Estimates, from a fitted model

For each compound: ML-estimated C12 [GPa]; ML-estimated average atomic volume [Å³]; ML-estimated coefficient of thermal conductivity [W/(cm K)]; ML-estimated bulk modulus [GPa]
Ca2.99Mg0.01Ga1.98Al0.02Si3O12 (Ia-3d, No. 230): 90 10.7 0.056 160
Hf2Mg: 50 22 0.200 80
Mg0.98Ni0.02O2H2: 43 8.1 0.140 42
Ta0.3Zr0.7C0.94 (Fm-3m, No. 225): 120 12.4 0.300 250
Fe0.06Ni0.94: 150 11.0 1.00 190
Ga0.85In0.15As: 49 23 0.100 71
Ge0.94Si0.06F4 (I-43m): 5.6 15.8 0.0231 11
Ho1.8Gd0.2Ti2O7: 120 11.8 0.0182 200
Tl0.5Ag0.5: 55 22 0.403 52
Ta0.69W0.31: 180 17.3 0.482 230
Sc3RhO6: 140 11.2 0.059 200
CrCoNi0.25Pd0.75: 130 12.7 0.199 170
Ag0.97K0.03: 76 17.9 2.24 90
V0.54Nb0.46: 120 15.9 0.205 160
Zr3GaMo6P3O33: 52 15.2 0.0272 59
Ta0.75V2.25Si: 150 14.0 0.140 190
Ag0.92Au0.08: 90 17.0 3.02 110
Sc0.59Zr0.1F3.41: 9 14.7 0.0214 19
Cr3Au: 100 13.8 0.067 170
Tl3SeBr (Pm-3m, No. 221): 14 32 0.00398 20
Na3Ni3AgF10: 50 11.9 0.0177 71
Eu2ZnO4: 80 14.0 0.0443 130
NbAl: 100 16.8 0.323 150
NaIn3V2O8(OH)6: 50 11.2 0.0217 58